ML estimates

ML-r2SCAN+U run on BaHgNiF6 [P-31c] (remark: without LO-TO splitting) finished: highest Γ-point phonon frequency = 436 cm-1
ML-DFT-r2SCAN run on amorphous Zn–Na–Ta–Al–O (28.98 at.% Zn, 10.93 at.% Na, 6.65 at.% Ta, 0.95 at.% Al and 52.49 at.% O) (remark: a learned potential made the glass) finished: static relative permittivity = 13